Properties predicted by machine learning for real and hypothetical materials.

1. tetragonal Cu7S4Tl in P4/n: ML-r2SCAN electron effective mass 0.41 electron masses
2. C6H10CoO6 in C2/c: ML-r2SCAN+U electron effective mass 26.0 electron masses
3. triclinic Ge22H16O in P-1: ML-r2SCAN+rVV10 electron effective mass 0.52 electron masses
4. orthorhombic BeNPSr2 in Imma: ML-r2SCAN+rVV10 electron effective mass 0.46 electron masses
5. Sm2Co(SO4)2(CrO3)2 in P-1: ML-r2SCAN+U electron effective mass 12.3 electron masses
6. orthorhombic Ba3Ga6GeO18Sn2 in Fdd2: ML-r2SCAN+rVV10 electron effective mass 0.37 electron masses
7. Rb4Co3F12 in Cmcm: ML-r2SCAN+U electron effective mass 42 electron masses
8. tetragonal PtBr4 (platinic bromide) in I4_1/a: ML-r2SCAN+rVV10 electron effective mass 1.97 electron masses
9. cubic F2Se3SnSr2 in F23: ML-r2SCAN electron effective mass 0.46 electron masses
10. Rb3AmSb2O6 in P-3m1: ML-r2SCAN electron effective mass 3.3 electron masses
11. trigonal Cr6InKMo11O44 in P3m1: ML-r2SCAN+U electron effective mass 11.4 electron masses
12. monoclinic ordered Mg0.8Cd0.2S in C2/m: ML-HSE06 with spin-orbit coupling where it matters, over all directions electron effective mass 0.37 electron masses
13. monoclinic GePuSe8Sn5 in P2_1: ML-r2SCAN+rVV10 electron effective mass 9.3 electron masses
14. orthorhombic BBa2InO5 in Pbam: ML-r2SCAN+U electron effective mass 0.44 electron masses
15. ZnMn2WO6 in R3: ML-r2SCAN+U electron effective mass 2.19 electron masses
16. BaLa2O4 in Pnma: ML-r2SCAN electron effective mass 0.85 electron masses